Estimates for ideal, clean interfaces

rhombohedral PdCoO2(0001)/C49 ZrSi2(001) interface; surrogate r2SCAN+rVV10; work of separation 5.09 J/m2